These calculated values have been blurred a little, so none is exact.

Our approximate r²SCAN+rVV10 with HSE06 band edges estimate of the E_c(film) - E_c(substrate) for Pnma BaSi2O5(100)/Pnma GaO2H(100) is 3.40 eV.
For P63mc MgTe(11-20)/C2/m AlNbO4(20-1), the E_c(film) - E_c(substrate) expected from approximate r²SCAN+rVV10 with HSE06 band edges is -0.10 eV.
The E_c(film) - E_c(substrate) for Pmc21 AlGaN2(010) [wurtzite (10-10)] on P43212 ZnP2(001), according to approximate r²SCAN+rVV10 with HSE06 band edges, is 1.78 eV.
Our approximate r²SCAN+rVV10 with HSE06 band edges estimate of the E_c(film) - E_c(substrate) for P63/m PrBr3(10-10)/P-4m2 InGaAs2(100) [zincblende (110)] (remark: 4f levels left out) is 1.11 eV.
Next is P-4m2 Ga2AsP(100) [zincblende (110)]/Pm-3m Ca3SnO(110), where approximate r²SCAN+rVV10 with HSE06 band edges puts the E_c(film) - E_c(substrate) at 1.05 eV.
The approximate r²SCAN+rVV10 with HSE06 band edges number for the E_c(film) - E_c(substrate) of Pna21 LiB3O5(210)/P41212 SiO2(101) is about 0.17 eV.
The value we adopt for the approximate r²SCAN+rVV10 with HSE06 band edges E_c(film) - E_c(substrate) of F-43m BN(100) on P43212 ZnP2(001) is about 1.25 eV.
Turning to R3m InSe(0001)/I41/a BaWO4(101), the approximate r²SCAN+rVV10 with HSE06 band edges E_c(film) - E_c(substrate) amounts to -3.87 eV.
The E_c(film) - E_c(substrate) that approximate r²SCAN+rVV10 with HSE06 band edges assigns to I4/mmm La2O2Te(101) on Pnma MoO3(100) is about 2.15 eV.
Result for I4/mmm Ba2SnO4(001)/C2/m Al2O3(100), approximate r²SCAN+rVV10 with HSE06 band edges level, E_c(film) - E_c(substrate): -1.7 eV.
The E_c(film) - E_c(substrate) that approximate r²SCAN+rVV10 with HSE06 band edges assigns to Fm-3m K2Se(111)/I4/mmm Ca4As2O(001) is about -0.7 eV.
The approximate r²SCAN+rVV10 with HSE06 band edges E_c(film) - E_c(substrate) for I4/mmm Na2HgO2(110)/F-43m InP(110) is about -1.4 eV.
[approximate r²SCAN+rVV10 with HSE06 band edges] The E_c(film) - E_c(substrate) for Fm-3m Mg2Ge(111)/Cmcm AgCuS(001) is about -0.7 eV.
What does approximate r²SCAN+rVV10 with HSE06 band edges give for the E_c(film) - E_c(substrate) of R-3m RbTbSe2(10-14)/P212121 BeO2H2(101) (remark: 4f levels left out)? -0.92 eV.
The approximate r²SCAN+rVV10 with HSE06 band edges data give the E_c(film) - E_c(substrate) for Pa-3 SrN2O6(110)/P-4m2 InGaSb2(100) [zincblende (110)] as 0.4 eV.
